A fitted model's guesses for possibly hypothetical materials:

## KNbSi6Mo2N12 (R32, rhombohedral)
ML-GW (G0W0 from HSE06) results
predicted energy band gap: 2.8 eV

## InAlP2 (P-4m2, tetragonal), (001) surface, from the bulk band edges
ML-r2SCAN results
ionization energy: 4.9 eV

## C12H23N2P (Cmc21, orthorhombic)
ML-HSE06 results
electronic part of the relative permittivity (εel): 2.5

## amorphous As10Ge7Se4Te79
ML-r2SCAN+D3 results
remark: a learned potential made the glass
formation energy: 0.1 eV per atom

## Hf6Fe5Tc3Rh4 (P4/mmm, tetragonal)
ML-r2SCAN results
predicted energy band gap: 0.0 eV

## Pm-3m LaAlO3(110)/Cmcm CaSO4(010) heterojunction
ML-r2SCAN+rVV10 with HSE06 band edges results
VBM of the film relative to the substrate: 1.4 eV

## YScBe26 (P-42m), (112) surface
an ML model of the study of adsorption in HSE06+D4 (starting from r2SCAN's structures) results
CO adsorption energy (HSE06+D4): -2.4 eV

## Li3N (trilithium nitride) (P63/mmc, hexagonal)
ML-HSE06 results
electronic part of the relative permittivity (εel): 4.5

## Ca2Au2Ga (C2/m)
ML-r2SCAN results
shear elastic modulus: 19 GPa

## Pb3MgSe4 (P-43m, cubic), Pb–Mg antisite pair, charge: 0
ML-r2SCAN+rVV10 results
ΔE for site exchange of a nearby atom pair: 0.4 eV

## Sm4Ge3S12 (R3c, rhombohedral), temperature: 300
ML-r2SCAN+rVV10 results
direction-averaged phonon thermal conductivity of the isotopically pure crystal at room temperature from the Boltzmann transport equation with r2SCAN: 0.5 W/mK

## GaSb0.375As0.625/In0.375Al0.625As0.75P0.25 heterostructure, (001) orientation, at the in-plane lattice constant of In0.125Ga0.875As
ML-HSE06 + spin-orbit coupling results
remark: this method failed a lab check
VBM of the first layer relative to the second layer: 0.9 eV

## Mn5Sc2S8 (I-4m2, tetragonal)
ML-HSE06 results
electronic part of the relative permittivity (εel): 5.0

## a-SiO2/(Ho,Ga)Ox/a-HfO2 (Ho:Ga = 50:50 in the interlayer)
ML-r2SCAN results
remark: a learned potential made the glass; this method failed a lab check; the HfO2 is largely crystalline
threshold voltage shift: -0.15 V

## Y2AgH2 (P4/mbm, tetragonal), (100) surface
ML-r2SCAN results
work function: 3.2 eV

## In7CuSn4Te8 (Pm, monoclinic)
ML-r2SCAN+rVV10 results
ωp: 1.7 eV